Estimates, from a fitted model

# ML-estimated forbidden gap [eV]
SrIrMoO6 is 0.8
Ba2 O6 Te1 Zn1 (space group C2/m) is 3.8
F6 Fe1 Na1 Rb3 (space group R-3c) is 3.8
Ru0.62Os0.38P2 is 0.9
Ag1 Al6 La1 Se13 Si1 is 2.6
Cu3 Ge1 P7 is 1.2
Nd2HfSe5 is 0.8
In1 La2 N3 is 1.8
Ag3 Gd2 K1 Se5 is 1.7
Sr2Sb2Se0.6S2.4O2 is 1.9
Br2 I4 Rb2 Zr1 (space group Fm-3m) is 2.2
PrSeClO3 is 4.7
Ba3Tm6Ni2S14 is 1.4
Ni5B3S9F is 1.7
AlV4Se8 is 0.18
Na2CdSn2S6 is 2.6
La0.6Nd0.4Cl3 is 6.5
Cr2 N6 Si3 is 2.4
Li2.06Zn1.02Ge0.399Sb0.171Al0.41Se4 (space group I-4) is 2.1
Co2 Gd3 O14 Sb3 is 2.9
Bi9 Cu3 K4 S17 is 0.73
As2 Cs2 S10 Sn3 is 2.4
O24 Si5 Sr14 is 5.9
Mn2SeO is 2.5